Machine-learning estimates, not calculations

monoclinic hafnium dioxide, Mg-Li pair (Mg_Hf–Li_Hf)
functional: ML-HSE06 hybrid DFT
E_b (energy cost of separating the pair) for Li_Hf⁻ + Mg_Hf⁰ ⇌ (Li_Hf–Mg_Hf)⁻: 1.2 eV

theta-Al2O3 in C2/m, Hf on Al's site next to interstitial vanadium (V, which isn't a vacancy)
functional: ML-estimated HSE06 hybrid DFT
E_b (energy cost of separating the pair) for Hf_Al⁰ + vanadiumᵢ⁰ ⇌ (Hf_Al–vanadiumᵢ)⁰: 1.31 eV